A fitted model's guesses for materials that may not exist:

- Lu1 N1 (#123): ML-HSE06 predicted band gap 0.31 eV